Approximate values: calculated results with some random noise added.

At the approximate r2SCAN+rVV10 with HSE06 band edges level, the hole barrier for P63/mmc C(0001) on Pnma Sr2Si(001) (remark: this method failed a lab check: a barrier's change between two metals on one substrate) is 0.3 eV.
What does approximate r²SCAN give for the migration barrier (in all three dimensions) of Al_i diffusion in zinc blende ZnS (+1 charge state)? 0.78 eV.
The segregation energy (from the interior of Si0.5Ge0.5) that approximate HSE assigns to Cl_i at the Si0.5Ge0.5/Si(001) heterointerface (1.69×10¹⁴ cm⁻²) (remark: the alloy is an ordered stand-in) is about -0.1 eV.
Density functional theory with approximate r²SCAN puts the transition level above valence band (0/-1) for interstitial H in cubic BAs (F-43m) at 0.6 eV.
The hole barrier obtained with approximate r2SCAN with hybrid band edges for amorphous Al0.5Y0.5O1.29N0.14 on Ge (remark: a learned potential made the glass; this method failed its lab check) is 2.16 eV.
Going by approximate HSE, the transition level below conduction band (+3/+2) for the Ca-W pair (Ca_Hf–W_Hf) in monoclinic HfO2 (remark: the host may rearrange around Ca_Hf–W_Hf(+3); the host may rearrange around Ca_Hf–W_Hf(+2)) should be 5.21 eV.
We report the approximate HSE segregation energy (from the interior of In0.5Ga0.5As) for S_As at the In0.5Al0.5As/In0.5Ga0.5As(001) interface (1.44×10¹⁴ cm⁻²) as about 0.02 eV.
Approximate r2SCAN (Ansatz, on a learned potential's structure, coarse mesh) predicts the segregation energy per defect for the Σ11(332) boundary of rhodium with C solute in interstice 1 to be -0.28 eV.
Going by approximate HSE, the binding energy (positive if they attract) (Fermi level at the conduction band's bottom) for the In-Zr pair (In_Hf–Zr_Hf) in m-HfO2 should be 0.6 eV.
The approximate HSE number for the transition level above valence band (-2/-4) of the Al-Ga pair (Al_Hf–Ga_Hf) in HfZrO4 (No. 7, ordered alloy structure) (remark: some electrons of Al_Hf–Ga_Hf(-4) may be the host's own; Al_Hf–Ga_Hf(-4) may not be converged) is 5.22 eV.
